{"formula": "bilayer ThNI", "xc": "ML-r2SCAN+rVV10", "remark": "this method failed a lab check", "work of separation [J/m²]": 0.277}
{"formula": "bilayer TiTe5", "xc": "ML-r2SCAN+rVV10", "remark": "this method failed a lab check", "work of separation [J/m²]": 0.291}
{"formula": "bilayer V2NiS4", "xc": "ML-r2SCAN+rVV10", "remark": "this method failed a lab check", "work of separation [J/m²]": 0.391}
{"formula": "bilayer AlSiSe3", "xc": "ML-r2SCAN+rVV10", "remark": "this method failed a lab check", "work of separation [J/m²]": 0.246}
{"formula": "bilayer Pd2Se", "xc": "ML-r2SCAN+rVV10", "remark": "this method failed a lab check", "work of separation [J/m²]": 0.525}
{"formula": "bilayer NiP2Se6", "xc": "ML-r2SCAN+rVV10", "remark": "this method failed a lab check", "work of separation [J/m²]": 0.282}
{"formula": "bilayer HfCoS6", "xc": "ML-r2SCAN+rVV10", "remark": "this method failed a lab check", "work of separation [J/m²]": 0.330}
{"formula": "bilayer PbLu2Te4", "xc": "ML-r2SCAN+rVV10", "remark": "this method failed a lab check", "work of separation [J/m²]": 0.297}
{"formula": "bilayer Ca2CuO2Cl2", "xc": "ML-r2SCAN+rVV10", "remark": "this method failed a lab check", "work of separation [J/m²]": 0.308}
{"formula": "bilayer BiPO3", "xc": "ML-r2SCAN+rVV10", "remark": "this method failed a lab check", "work of separation [J/m²]": 0.353}
{"formula": "bilayer Nb2CS2 in the 1T phase", "xc": "ML-r2SCAN+rVV10", "remark": "this method failed a lab check", "work of separation [J/m²]": 0.393}
{"formula": "bilayer NbPdTe5", "xc": "ML-r2SCAN+rVV10", "remark": "this method failed a lab check", "work of separation [J/m²]": 0.357}
{"formula": "bilayer CrSe3", "xc": "ML-r2SCAN+rVV10", "remark": "this method failed a lab check", "work of separation [J/m²]": 0.367}
{"formula": "bilayer TaTcTe4", "xc": "ML-r2SCAN+rVV10", "remark": "this method failed a lab check", "work of separation [J/m²]": 0.346}
{"formula": "bilayer HfNCl", "xc": "ML-r2SCAN+rVV10", "remark": "this method failed a lab check", "work of separation [J/m²]": 0.251}
{"formula": "bilayer ThTe2", "xc": "ML-r2SCAN+rVV10", "remark": "this method failed a lab check", "work of separation [J/m²]": 0.255}
{"formula": "bilayer TaSe3", "xc": "ML-r2SCAN+rVV10", "remark": "this method failed a lab check", "work of separation [J/m²]": 0.381}
{"formula": "bilayer Zr5Ti2Te4", "xc": "ML-r2SCAN+rVV10", "remark": "this method failed a lab check", "work of separation [J/m²]": 0.449}
{"formula": "bilayer IrTeBr", "xc": "ML-r2SCAN+rVV10", "remark": "this method failed a lab check", "work of separation [J/m²]": 0.294}
{"formula": "bilayer BiTe2O5(OH)", "xc": "ML-r2SCAN+rVV10", "remark": "this method failed a lab check", "work of separation [J/m²]": 0.411}
{"formula": "bilayer Bi2Te2Se", "xc": "ML-r2SCAN+rVV10", "remark": "this method failed a lab check", "work of separation [J/m²]": 0.294}
{"formula": "bilayer NbTe4I", "xc": "ML-r2SCAN+rVV10", "remark": "this method failed a lab check", "work of separation [J/m²]": 0.284}
{"formula": "bilayer NaInI4O12", "xc": "ML-r2SCAN+rVV10", "remark": "this method failed a lab check", "work of separation [J/m²]": 0.756}
{"formula": "bilayer BiGeI", "xc": "ML-r2SCAN+rVV10", "remark": "this method failed a lab check", "work of separation [J/m²]": 0.251}
{"formula": "bilayer Na2Sn(OH)6", "xc": "ML-r2SCAN+rVV10", "remark": "this method failed a lab check", "work of separation [J/m²]": 0.434}
{"formula": "bilayer SiBi", "xc": "ML-r2SCAN+rVV10", "remark": "this method failed a lab check", "work of separation [J/m²]": 0.315}
{"formula": "bilayer NbFeBr2", "xc": "ML-r2SCAN+rVV10", "remark": "this method failed a lab check", "work of separation [J/m²]": 0.271}
{"formula": "bilayer MgMoTeO6", "xc": "ML-r2SCAN+rVV10", "remark": "this method failed a lab check", "work of separation [J/m²]": 0.513}
{"formula": "bilayer Ta2S", "xc": "ML-r2SCAN+rVV10", "remark": "this method failed a lab check", "work of separation [J/m²]": 0.622}
{"formula": "bilayer CaC4N2H8O4", "xc": "ML-r2SCAN+rVV10", "remark": "this method failed a lab check", "work of separation [J/m²]": 0.418}
{"formula": "bilayer RbRe2O4F7", "xc": "ML-r2SCAN+rVV10", "remark": "this method failed a lab check", "work of separation [J/m²]": 0.287}
{"formula": "bilayer TiBr4", "xc": "ML-r2SCAN+rVV10", "remark": "this method failed a lab check", "work of separation [J/m²]": 0.177}